orthorhombic ZnBa2SbAs (Cmc2_1, orthorhombic) by ML-r2SCAN+rVV10 → C11 70 GPa